compound & symmetry & case & functional & remark & result \\
\hline
rhombohedral Nb$_3$Ti$_2$Hf$_2$ & No. 166 & (11$\bar{2}$0) face & an ML model of the study of adsorption in HSE06+D4 (starting from r2SCAN's structures) & - & F adsorption energy (HSE06+D4) -2.77 eV \\
rhombohedral Au$_8$Pd$_4$Ga$_3$Al & No. 160 & neutral palladium-site vacancy, Pd-rich & ML-r2SCAN & - & defect formation energy 0.74 eV \\
cubic palladium & No. 225 & dilute limit of Sr doping & ML-r2SCAN & - & ΔH$_{sol}$ (elemental solute reference) -0.58 eV \\
crystalline NbVN$_2$ gate on HfO$_2$ & - & - & ML-r2SCAN & a learned potential made the glass; this method failed a lab check & eWF 3.80 eV \\
cubic PdIrYCa & No. 216 & - & ML-r2SCAN & - & predicted band gap 0.00 eV \\
monoclinic CrLaCaO$_4$F$_3$ & No. 9 & - & ML-r2SCAN+U & - & ΔH$_f$ -3.21 eV per atom \\
P$\bar{3}$m1 SnS$_2$(0001)/F$\bar{4}$3m GaP(100) junction, lattice match 2 & - & - & ML-r2SCAN+rVV10 with HSE06 band edges & - & valence band lineup (SnS$_2$ measured from GaP) -1.46 eV \\
amorphous Ge12Si27Te44S17 & - & - & an ML model of a learned potential & - & mass per unit volume 3.80 g/cm³ \\
rhombohedral PtGe$_2$S$_2$ & No. 148 & - & ML-HSE06 & - & hole effective mass m$_h$* 0.236 m_0 \\
orthorhombic Au$_3$Y$_2$Ge$_3$ & No. 47 & - & an ML model of the bands' velocities (r2SCAN, with PBEsol's spin-orbit correction) & - & ħω_p (r²SCAN) 4.92 eV \\
Ag2TbNpCl8 & P-1 & - & ML-r2SCAN+rVV10 & - & hole effective mass m$_h$* 19.2 m_0 \\
orthorhombic Pd$_3$Nb$_2$Se$_8$ & No. 55 & titanium substituting for niobium & ML-r2SCAN with HSE06 band edges & further charges may be stable & trap level E$_t$ − E$_v$ (0/-1) 0.16 eV \\
NbIr$_3$/N-terminated diamond(110) interface & - & - & ML-r2SCAN with HSE06 band edges & this method failed a lab check & n-type SBH 2.70 eV \\
Sr$_{0.61}$Ga$_{0.31}$Ti$_{0.08}$O$_{1.235}$ glass & - & - & ML-HSE06 & a learned potential made the glass & predicted band gap (tail states included) 4.32 eV \\
crystalline TaZrC$_2$ gate on ZrO$_2$ & - & - & ML-r2SCAN & a learned potential made the glass; this method failed a lab check & eWF 3.87 eV \\
tetragonal Ni$_9$In$_6$Mn$_2$ & No. 141 & - & ML-r2SCAN & - & ΔH$_f$ -0.14 eV per atom \\
Fe(100)/1L-HfS$_2$ & - & - & ML-r2SCAN+rVV10 & - & unrelaxed work of separation W$_{sep}$ 1.85 J m⁻² \\
orthorhombic silicon diarsenide & No. 55 & (010) face & ML-r2SCAN+D4 & - & E$_{vac}$ − E$_{VBM}$ 5.33 eV \\
trigonal MoTaAlO$_7$ & No. 164 & - & ML-r2SCAN+rVV10 & - & ΔH$_f$ -2.69 eV per atom \\
In$_{0.51}$B$_{0.33}$Ge$_{0.1}$Y$_{0.06}$O$_{1.55}$ glass & - & - & ML-r2SCAN+rVV10 & a learned potential made the glass & density (d) 5.32 g/cm³ \\
La$_{0.5}$Y$_{0.5}$Al$_{0.75}$In$_{0.25}$O$_3$/LaIn$_{0.5}$Al$_{0.5}$O$_3$ heterostructure, pseudomorphic on LaAl$_{0.5}$In$_{0.5}$O$_3$(001) & - & - & an ML model of a dielectric-dependent hybrid + SOC & this method failed a lab check & conduction band lineup (LaAl$_{0.5}$In$_{0.5}$O$_3$ measured from La$_{0.5}$Y$_{0.5}$Al$_{0.75}$In$_{0.25}$O$_3$) -0.26 eV \\
KY3F10 & Fm-3m & interstitial F & ML-r2SCAN with HSE06 band edges & further charges may be stable & trap level E$_t$ − E$_v$ (+1/0) 0.82 eV \\
orthorhombic InPtBa & No. 62 & (In_Pt + Pt_In) defect complex, charge: 0 & ML-r2SCAN & - & antisite pair formation energy (nearby sites) 1.30 eV \\
tetragonal GaCdAgSiP$_2$S$_2$ & No. 113 & absolute temperature 300 K & ML-r2SCAN+rVV10 & - & isotopically pure κ$_{ph}$ 2.55 W/(m·K) \\